Machine-learning estimates, not calculations

Calculations on P3221 SiO2(01-11) on Pmn21 Ag3PS4(100) with ML-estimated r2SCAN+rVV10 yield a work of separation W_sep of 0.7 J/m^2.
With ML-estimated r2SCAN+rVV10, we obtain for the Cu6Sn5(100) (C2/c)/VH2(110) (Fm-3m) interface a work of separation W_sep of 1.76 J/m^2.
With ML-estimated r2SCAN+rVV10, we obtain for the VH2(111) (Fm-3m)/Ba5Ta4O15(0001) (P-3m1) interface (remark: this method failed a lab check: work of separation) a work of separation W_sep of 0.4 J/m^2.
Calculations on the Ni2Ge(100) (Pnma)/In(001) (I4/mmm) interface with ML-estimated r2SCAN+rVV10 yield a work of separation W_sep of 2.02 J/m^2.
Calculations on the CdZnTe2(001) (P-4m2) [zincblende (100)]/BiOCl(001) (P4/nmm) interface with ML-estimated r2SCAN+rVV10 yield a work of separation W_sep of 0.21 J/m^2.
Calculations on the TiAl3(101) (I4/mmm)/YTaO4(010) (P2/c) interface with ML-estimated r2SCAN+rVV10 (remark: this method failed a lab check: work of separation) yield a work of separation W_sep of 1.43 J/m^2.
Calculations on Bi(0001) in contact with diamond-structured C(110) with ML-estimated r2SCAN+rVV10 (remark: this method failed its lab check) yield a work of separation W_sep of 1.95 J/m^2.
With ML-estimated r2SCAN+rVV10, we obtain for R-3m Pt3Te4(0001) on Pmmn Cu3Al(021) a work of separation W_sep of 1.17 J/m^2.